Estimates for ideal, clean interfaces

| Formula | Method | Remark | Work of separation [J/m²] |
|---|---|---|---|
| C40 TaGe2(0001)/rhombohedral Bi2Te3(0001) | ML-predicted r2SCAN+rVV10 | this method failed a lab check: work of separation | 0.92 |
| Pm-3m ErMg(110) on Cmcm DyCl3(021) | ML-predicted r2SCAN+rVV10 | this method failed a lab check: work of separation | 1.46 |
| hexagonal Zr(10-11)/trigonal TiTe2(0001) | ML-predicted r2SCAN+rVV10 | - | 2.02 |
| tetragonal Nb5Se4(100)/hexagonal Zr5Ge3(10-10) | ML-predicted r2SCAN+rVV10 | - | 1.59 |
| Imm2 Cu2GeTe3(121) on I4/mcm Mo5Si3(101) | ML-predicted r2SCAN+rVV10 | - | 2.62 |
| monoclinic NbTe2(10-1)/orthorhombic ZrSi(010) | ML-predicted r2SCAN+rVV10 | - | 1.02 |
| I41/amd WB(001) on P21/m Ta2Se3(10-1) | ML-predicted r2SCAN+rVV10 | - | 1.04 |
| orthorhombic NiSi(001)/trigonal TiSe2(0001) | ML-predicted r2SCAN+rVV10 | - | 0.89 |
| hexagonal BN(0001)/hexagonal Na3P(10-10) | ML-predicted r2SCAN+rVV10 | - | 0.22 |
| P42/mnm V8N(110) on Fm-3m NiO(100) | ML-predicted r2SCAN+rVV10 | this method failed a lab check: work of separation | 2.48 |
| Cr(110) on V2C(110) (ζ-Fe2N structure) | ML-predicted r2SCAN+rVV10 | this method has passed no lab check, and failed one on pairs that react | 3.95 |
| antifluorite Ir2P(110)/tetragonal CuInSe2(110) | ML-predicted r2SCAN+rVV10 | this method failed a lab check: work of separation | 1.81 |
| CsCl-type HoHg(100)/cubic Nb3Sn(100) | ML-predicted r2SCAN+rVV10 | - | 3.24 |
| P6/mmm MgB2(10-11) on Fm-3m HgPo(100) | ML-predicted r2SCAN+rVV10 | - | 1.67 |
| hexagonal Hf5Ge3(10-10)/cubic KCl(110) | ML-predicted r2SCAN+rVV10 | this method failed a lab check: work of separation | 0.6 |
| hexagonal V2AlC(0001)/hexagonal ZnS(0001)A [4H polytype] | ML-predicted r2SCAN+rVV10 | this method failed a lab check: work of separation | 2.13 |
| CrB-type TaB(010)/orthorhombic GeSe(100) | ML-predicted r2SCAN+rVV10 | this method failed a lab check: work of separation | 2.95 |
| P42/nmc HfO2(001) on I41/amd BaCu2O2(001) | ML-predicted r2SCAN+rVV10 | - | 0.98 |
| Fm-3m Rh(110) on Pm-3m NdZn(100) | ML-predicted r2SCAN+rVV10 | - | 4.45 |
| R-3m Al4C3(0001) on P63/mmc SrCuAs(10-10) | ML-predicted r2SCAN+rVV10 | - | 0.92 |
| K(110) on ZnWO4(010) | ML-predicted r2SCAN+rVV10 | this method failed a lab check: a work of adhesion's change between two substrates | 0.78 |
| tetragonal Nb5Se4(100)/tetragonal BaTe2(112) | ML-predicted r2SCAN+rVV10 | this method failed a lab check: work of separation | 0.67 |
| cubic TbHg(110)/half-Heusler LiAlGe(110) | ML-predicted r2SCAN+rVV10 | this method failed a lab check: work of separation | 1.6 |
| cubic MgAu(100)/tetragonal Ta3B2(111) | ML-predicted r2SCAN+rVV10 | - | 3.1 |
| Pm-3m TiRu(110) on P2/c Lu2WO6(001) | ML-predicted r2SCAN+rVV10 | this method failed a lab check: work of separation | 2.87 |
| rock-salt InTe(100)/hexagonal Ti(0001) | ML-predicted r2SCAN+rVV10 | - | 2.26 |
| cubic SrPd2(111)/CsCl-type PrCd(111) | ML-predicted r2SCAN+rVV10 | - | 2.56 |
| tetragonal Nb5Si3(100)/TaN(10-10) (P-62m) | ML-predicted r2SCAN+rVV10 | - | 4.17 |
| hexagonal Zr3Al3C5(0001)/hexagonal ZnO(0001)B | ML-predicted r2SCAN+rVV10 | this method failed a lab check: work of separation | 4.29 |
| rhombohedral HgIn(10-14)/tetragonal Cu2CdSiTe4(103) | ML-predicted r2SCAN+rVV10 | this method failed a lab check: work of separation | 0.87 |
| cubic MgRh2O4(100)/cubic InP(100) | ML-predicted r2SCAN+rVV10 | - | 3.14 |
| orthorhombic Ba2PdF6(100)/cubic CaS(100) | ML-predicted r2SCAN+rVV10 | - | 0.89 |